These calculated values have been blurred a little, so none is exact

With approximate HSE06, we obtain for a complex of a Ga_Al substitution and a hydrogen interstitial in sapphire (Al2O3) (remark: Ga_Al–H_i(-3) has rearranged away from the named sites; some electrons of Ga_Al–H_i(-3) may be the host's own; some electrons of Ga_Al(-2) may be the host's own) a binding energy with the Fermi level at the conduction band's bottom of -0.28 eV.